crystal & space group & system & theory & remark & result \\
\hline
Ca solute in Rh at 550 K & - & - & ML-DFT (r2SCAN) & - & free energy of segregation to grain boundaries -1.2 eV \\
Ca₄InS₆H & Cm & (010)-oriented surface & ML-DFT (r2SCAN) & - & ionization potential 5.3 eV \\
InBa₃N & Pm-3m & (211)-oriented surface & ML-DFT (r2SCAN) & - & surface energy 0.4 J/m2 \\
ordered VW₀.₅Mo₀.₅ & Fm-3m & (221)-oriented surface & ML-DFT (r2SCAN) & - & surface energy 3.3 J/m2 \\
bilayer of CrSCl & - & - & ML-r2SCAN+rVV10 & this method failed a lab check & work of separation 0.24 J/m² \\
amorphous P-B-Ta-Ga (21 at.% B, 11 at.% Ta and 7 at.% Ga, balance P) & - & - & ML-DFT (r2SCAN) & a learned potential made the glass & formation energy -0.2 eV/atom \\
NiGe₇ & R-3m & - & ML-DFT (r2SCAN) & - & estimated band gap 0.0 eV \\
ordered MnSn₀.₅Ge₀.₅ & I-4 & - & ML-DFT (PBEsol) & - & estimated band gap 0.0 eV \\
SnAuLaTe₃ & Cmcm & - & ML-r2SCAN+rVV10 & - & electron effective mass 0.4 m_e \\
amorphous Te-Ga-S-As (16 at.% Ga, 10 at.% S and 8 at.% As, balance Te) & - & - & ML-hybrid DFT (HSE06) & a learned potential made the glass & estimated gap without tail states 1.3 eV \\
Sr7FeNb4V4O24 & C2 & - & ML-hybrid DFT (HSE06) & - & estimated band gap 1.5 eV \\
amorphous indium hafnium tungsten oxide (In₀.₈₁Hf₀.₁₁W₀.₀₈O₁.₆₇₅) & - & - & ML-r2SCAN+rVV10 & a learned potential made the glass & density 7.3 g/cm³ \\
amorphous S-Ge-Se-Hf (35 at.% Ge, 20 at.% Se and 7 at.% Hf, balance S) & - & - & ML-r2SCAN+rVV10 & a learned potential made the glass & Young's modulus 27 GPa \\
Mg₃Te₂S & P-3m1 & - & ML-r2SCAN+rVV10 & - & estimated band gap 1.0 eV \\
junction between AgNbO₃ and Ba₀.₅Ca₀.₅TiO₃, strained to NaTa₀.₂₅Nb₀.₇₅O₃ (001) & - & - & an ML model of a dielectric-dependent hybrid+SOC & this method failed a lab check & hole barrier from the first layer into the second 0.7 eV \\
junction between In₀.₃₁₂₅Ga₀.₆₈₇₅Sb and In₀.₁₈₇₅Al₀.₁₂₅Ga₀.₆₈₇₅Sb, strained to InAs (001) & - & - & ML-HSE06+SOC & this method failed a lab check & electron barrier from the first layer into the second 0.2 eV \\
NaTlSe₂ & P2₁ & - & ML-r2SCAN+rVV10 & - & formation energy -0.7 eV/atom \\
amorphous Zr79P11K10 oxide & - & - & ML-r2SCAN+rVV10 & a learned potential made the glass & formation energy -3.5 eV/atom \\
monolayer GaTe on TiSe2 & - & - & ML-r2SCAN+rVV10 with HSE06 band edges & this method failed a lab check & electron barrier 1.7 eV \\
Y₈ScSi₇O₂₄ & P-1 & - & ML-r2SCAN+U & - & bulk modulus 142 GPa \\
Mo₃Te & P4₂/nbc & - & ML-DFT (r2SCAN) & - & mean linear thermal expansion at 300 K 11 ppm/K \\
VN(100) on top of Au(111) & - & - & ML-r2SCAN+rVV10 & this method failed a lab check & work of separation 1.4 J/m² \\
CoGa contact on H-terminated diamond(001) & - & - & ML-r2SCAN with HSE06 band edges & this method failed a lab check & electron barrier 4.9 eV \\
ZnBeSi₂As₄ & I-4 & Au_Be center & an ML model of the study of a defect (r2SCAN, against HSE06's band edges) & further charges may be stable & defect's formation energy in mid-gap, under the growth that favours it 0.6 eV \\
NbPuLaO₆ & P-31c & - & ML-DFT (r2SCAN) & - & bulk modulus 134 GPa \\
amorphous ZrAlHfON (17.1 at.% Zr, 13.9 at.% Al, 8.7 at.% Hf, 36.2 at.% O and 24.1 at.% N) & - & - & ML-r2SCAN+rVV10 & a learned potential made the glass & Young's modulus 156 GPa \\
VSbF₅ & C2/c & - & ML-r2SCAN+U & without LO-TO splitting & highest zone-center phonon 539 cm-1 \\
amorphous gallium tantalum silicon yttrium oxide (Ta/(Ga+Ta+Si+Y) = 0.1, Si/(Ga+Ta+Si+Y) = 0.09, Y/(Ga+Ta+Si+Y) = 0.09) & - & - & ML-r2SCAN with HSE06's shift & a learned potential made the glass; this method failed a lab check & estimated Tauc gap 4.3 eV \\
NiSO3·6H2O & R3 & at 300 K & ML-r2SCAN+U & - & isotopically pure lattice thermal conductivity 2.2 W/(m K) \\
CuY₂RbS₄ & Pmc2₁ & - & ML-hybrid DFT (HSE06) & - & estimated band gap 2.3 eV \\
Y-B-C glass (17 at.% B and 10 at.% C, balance Y) & - & - & ML-DFT (r2SCAN) & a learned potential made the glass & formation energy -0.1 eV/atom \\
Sc₂Te₃(001)/Sb₂Se₃(101) interface & - & - & ML-r2SCAN+rVV10 with HSE06 band edges & - & valence offset (film less substrate) 1.1 eV \\